Estimates, from a fitted model

For each compound: ML-estimated C12 [GPa]; ML-estimated hardness [GPa]; ML-estimated bulk modulus [GPa]; ML-estimated elastic modulus [GPa]; ML-estimated formation enthalpy [eV/at.]
cubic EuZn8.71Ga4.29 (space group Fm-3c) = 43, 4.98, 77, 108, -0.25
RbGaO2 = 51, 4.14, 74, 85, -2.1
Ga2Mg3O12Si3 = 110, 14.4, 163, 216, -3.0
cubic HfMo1.98S0.02O8 (space group P213) = 70, 4.78, 72, 83, -2.5
dysprosium diselenide (DySe2) = 52, 2.52, 81, 96, -1.7
Br6I4Rb2SiTi = 6.0, 0.89, 9.0, 12.3, -1.2
cubic Hf0.99Fe0.01 (space group Im-3m) = 80, 1.66, 104, 103, -0.01
Ni0.93Co0.07O2H2 = 66, 3.33, 60, 92, -1.1